# Predictions of a model fitted to DFT for real and hypothetical materials

ML-r²SCAN run on SrCaSi4O10 in Pm finished: electronic part of the relative permittivity at the r²SCAN level = 2.52
ML-r²SCAN run on BaV₂GeO₈ in #147 finished: electronic contribution to the dielectric constant = 3.58
ML-r²SCAN run on Sr₃Al₆Ga₂Sb₁₂O₄₂ in #15 finished: electronic contribution to the dielectric constant = 3.87
ML-r²SCAN run on BiCdO₂Cl in #148 finished: electronic contribution to the dielectric constant = 4.30
ML-HSE run on LiAlSe₂ in #122 finished: electronic contribution to the dielectric constant = 4.56
ML-HSE run on RbNaTiO3 in Cmcm finished: electronic contribution to the dielectric constant = 3.07
ML-r2SCANh run on ZrMoO₅ in #15 finished: electronic contribution to the dielectric constant = 3.66
ML-HSE run on CsTiMn2V4O9F7 in P-1 finished: electronic contribution to the dielectric constant = 3.67
ML-r2SCANh run on Be₃As₂C₃N₄ in #63 finished: electronic contribution to the dielectric constant = 4.24
ML-HSE run on CuMnSc₂O₅ in #187 finished: electronic contribution to the dielectric constant = 4.63
ML-HSE06, on the structure from r2SCAN+rVV10 run on Sb3TaO7 in C2221 finished: ε∞ (HSE06) = 5.51
ML-HSE06, on the structure from r2SCAN run on C₈H₁₀Cl₂MnN₄O₂ in #15 finished: ε∞ (HSE06) = 2.77